Learned estimates of DFT results (not calculations).

crystal, space group, theory, valence-band spin splitting Δv [meV]
O5 Sr2 Tm2, C2/m, ML-r²SCAN + SOC, 0.0
Nd1 O9 P1 Ta2, P4mm, ML-r²SCAN + SOC, 0.0
Cs1 Cu1 Sc6 Se10, P2_1/m, ML-r²SCAN + SOC, 0.0
Cl7 Sb1 Zn1, R3m, ML-r²SCAN + SOC, 0.2